Estimates, from a fitted model

Columns: ML-estimated characteristic Debye temperature [K]; ML-estimated bulk modulus [GPa]; ML-estimated atomic volume Ω [Å^3]
Sc7V3: 340 70 21
cubic PrNi4As12 [Im-3, no. 204]: 347 111 17.6
Fe0.7Ir0.3: 351 188 13.0
CeO: 386 131 16.2
LaZnGa: 296 63 23
Al0.05Tl0.95: 79.6 33.2 28
BaTe2Pd2: 172 58 25
Mn2Os2O7: 442 174 11.1
In2Rh3O2: 324 157 14.4
Hf0.96Sc0.04: 242 107 23
Mg4As6Pt7: 216 131 16.8
Co0.26Fe0.74Ge: 388 148 13.3
Rh0.41Ru0.59: 502 287 13.6
AgGe2P3: 344 80 20
La0.6Y0.4Te: 182 60 31
Ge0.07Te0.1Pb0.9Se0.93: 171 48.5 29
ClN: 143 5.8 24
BaNi2Si: 235 66 20
GdV3O9: 355 73 13.9
TeGe2: 218 36.0 26
Ba8Cu5.24GaGe39.76: 258 60 23
GdYSSeO: 284 84 21
Fe0.62Mg0.38Ru2O4: 445 195 10.9
Na2Pt3Te4: 144 36.7 25
trigonal BaBe2P2 [P-3m1, no. 164]: 438 66 18.5
SrSnGe0.2P0.8: 249 45.2 28
Cu8S6Sn: 269 72 16.8
TiBiPt: 219 121 21
Li0.88Nb3O0.4N3.6: 483 238 10.6
AlTaFe2: 519 207 12.9
K4Ga2Au7: 149 39.9 25
ZnGe3N: 337 82 16.8